Estimated by a model fitted to DFT

When a cubic V3Sn(100)/hexagonal Dy(10-10) stack is calculated with estimated r2SCAN+rVV10, the work of separation is 2.9 J/m².
We ran estimated r2SCAN+rVV10 on a cubic YH2(111)/cubic YRh2(100) stack and found that its work of separation is 2.26 J/m².
When a cubic MgAu(110)/tetragonal Ca4P2O(001) stack is calculated with estimated r2SCAN+rVV10 (remark: this method failed a lab check: work of separation), the work of separation is 0.95 J/m².
When a rhombohedral InSe(0001)/orthorhombic Ca2GeO4(100) stack is calculated with estimated r2SCAN+rVV10, the work of separation is 0.35 J/m².
When a cubic ZrIr3(100)/hexagonal Os(10-11) stack is calculated with estimated r2SCAN+rVV10, the work of separation is 6.03 J/m².
When P42/mnm MoO2(100) on P-6m2 WC(10-10) is calculated with estimated r2SCAN+rVV10, the work of separation is 1.73 J/m².
We ran estimated r2SCAN+rVV10 on P63/mmc Lu(10-10) on Pbca HfO2(011) (remark: this method failed a lab check: work of separation) and found that its work of separation is 2.73 J/m².
We ran estimated r2SCAN+rVV10 on a monoclinic Nb6C5(110)/hexagonal TaSi2(0001) stack and found that its work of separation is 3.46 J/m².
We ran estimated r2SCAN+rVV10 on an orthorhombic Cr3C2(001)/tetragonal NbAs(001) stack and found that its work of separation is 4.61 J/m².
We ran estimated r2SCAN+rVV10 on Zr(0001) on HfSi(210) (FeB structure) (remark: this method has passed no lab check, and failed one on pairs that react) and found that its work of separation is 3.78 J/m².
We ran estimated r2SCAN+rVV10 on Fm-3m Pt(100) on R-3m MoB2(10-14) and found that its work of separation is 4.48 J/m².
We ran estimated r2SCAN+rVV10 on I4/m Ti5Te4(110) on P4/nmm SrHCl(001) (remark: this method failed a lab check: work of separation) and found that its work of separation is 0.19 J/m².
We ran estimated r2SCAN+rVV10 on a hexagonal Mg(10-11)/hexagonal CoSn(10-10) stack and found that its work of separation is 2.08 J/m².
When Pnma Ni2Si(001) on Pm-3m Ti3AlN(110) is calculated with estimated r2SCAN+rVV10, the work of separation is 4.88 J/m².
When I4/mmm TiAl3(112) on P-31m Ta2N(10-10) is calculated with estimated r2SCAN+rVV10, the work of separation is 3.82 J/m².
When I-4 Ti3Ge(101) on Fm-3m CoSi2(110) is calculated with estimated r2SCAN+rVV10, the work of separation is 3.74 J/m².
When an orthorhombic Cu2SnTe3(101)/cubic Si(111) stack is calculated with estimated r2SCAN+rVV10 (remark: this method failed a lab check: work of separation), the work of separation is 1.64 J/m².
When a film of Sn(100) on TiC(110) is calculated with estimated r2SCAN+rVV10 (remark: this method has passed no lab check, and failed one on pairs that react), the work of separation is 2.51 J/m².
When a tetragonal VNi3(001)/tetragonal Ta5Si3(110) stack is calculated with estimated r2SCAN+rVV10, the work of separation is 5.08 J/m².
We ran estimated r2SCAN+rVV10 on a hexagonal MoP(0001)/rhombohedral KBrO3(11-20) stack (remark: this method failed a lab check: work of separation) and found that its work of separation is 5.23 J/m².
When P63/mmc BN(0001) on R-3m RbHoO2(0001) is calculated with estimated r2SCAN+rVV10, the work of separation is 0.2 J/m².
We ran estimated r2SCAN+rVV10 on a cubic Rh(110)/cubic TmIn3(110) stack and found that its work of separation is 3.8 J/m².
When a monoclinic Bi2Se3O10(100)/monoclinic Bi2O3(10-1) stack is calculated with estimated r2SCAN+rVV10, the work of separation is 0.58 J/m².
We ran estimated r2SCAN+rVV10 on I4/mmm TiAl3(101) on Pnma CaH2(001) (remark: this method failed a lab check: work of separation) and found that its work of separation is 1.2 J/m².
We ran estimated r2SCAN+rVV10 on a hexagonal Ti2AlN(0001)/hexagonal MoTe2(0001) stack (remark: this method failed a lab check: work of separation) and found that its work of separation is 1.88 J/m².
When a cubic LuMg(100)/cubic LaRh2(110) stack is calculated with estimated r2SCAN+rVV10, the work of separation is 4 J/m².
When a film of Sn(100) on TaB(101) is calculated with estimated r2SCAN+rVV10 (remark: this method has passed no lab check, and failed one on pairs that react), the work of separation is 2.19 J/m².
We ran estimated r2SCAN+rVV10 on Pm-3m TmTl(111) on Fddd TiGe2(010) and found that its work of separation is 2.67 J/m².
We ran estimated r2SCAN+rVV10 on a cubic Nb3Au(111)/hexagonal Er(0001) stack and found that its work of separation is 3.41 J/m².
We ran estimated r2SCAN+rVV10 on Fm-3m NdTe(100) on Fm-3m NaCl(100) (remark: this method failed a lab check: work of separation) and found that its work of separation is 0.24 J/m².
When a cubic Ta(110)/monoclinic CaGa4O7(110) stack is calculated with estimated r2SCAN+rVV10 (remark: this method failed a lab check: work of separation), the work of separation is 2.57 J/m².
When a hexagonal Ti(10-11)/W(100) (Pm-3n) stack is calculated with estimated r2SCAN+rVV10, the work of separation is 5.68 J/m².